# ML estimates for materials that may not exist (not simulated directly)

Task: estimate the ML-r2SCAN+U result for Os₄Sr₁₁O₂₄ (C2/c) (for T = 300 K).
Answer: isotopically pure lattice thermal conductivity 1.46 W/m·K

Task: estimate the ML-DFT (r2SCAN) result for RbCsSiTe₃ (P2₁/c) (for T = 300 K).
Answer: isotopically pure lattice thermal conductivity 0.245 W/m·K

Task: estimate the ML-r2SCAN+rVV10 result for Zn₂Na₂SiS₅ (P2₁) (for T = 300 K).
Answer: isotopically pure lattice thermal conductivity 1.47 W/m·K

Q: What does ML-r2SCAN+U give for SnSc₂ZnO₆ (P1) (for T = 300 K)?
A: The isotopically pure lattice thermal conductivity is 5.6 W/m·K.

Task: estimate the ML-r2SCAN+rVV10 result for WInLaO₆ (P-31c).
Answer: direction-averaged phonon thermal conductivity of the isotopically pure crystal at room temperature from the Boltzmann transport equation with r2SCAN 3.3 W/m·K

Q: What does ML-DFT (r2SCAN) give for P₄O₁₀ (I-43m)?
A: The direction-averaged phonon thermal conductivity of the isotopically pure crystal at room temperature from the Boltzmann transport equation with r2SCAN is 4.5 W/m·K.

Task: estimate the ML-r2SCAN+rVV10 result for ErOCl (P4/nmm).
Answer: direction-averaged phonon thermal conductivity of the isotopically pure crystal at room temperature from the Boltzmann transport equation with r2SCAN 5.9 W/m·K

Q: What does ML-DFT (r2SCAN) give for Cd₂Hg₂MgTe₅ (C2) (for T = 300 K)?
A: The isotopically pure lattice thermal conductivity is 0.76 W/m·K.

Task: estimate the ML-DFT (r2SCAN) result for Zr₂AlVSi₂W₂O₁₆ (P1) (for T = 300 K).
Answer: isotopically pure lattice thermal conductivity 7.9 W/m·K

Q: What does ML-r2SCAN+rVV10 give for GaMgAgTe₃ (Cm)?
A: The direction-averaged phonon thermal conductivity of the isotopically pure crystal at room temperature from the Boltzmann transport equation with r2SCAN is 2.11 W/m·K.

Task: estimate the ML-DFT (r2SCAN) result for Ba3Cu2Fe2O5Se2 (P-1) (at 300 K).
Answer: isotopically pure lattice thermal conductivity 1.24 W/m·K

Task: estimate the ML-r2SCAN+rVV10 result for Ba3Te2O (Cc).
Answer: direction-averaged phonon thermal conductivity of the isotopically pure crystal at room temperature from the Boltzmann transport equation with r2SCAN 0.94 W/m·K